Surrogate-model predictions

[surrogate r2SCAN+rVV10] Ccce AuSn4(001)/F-43m NiMnSb(110): ideal work of separation = 1.5 J/m²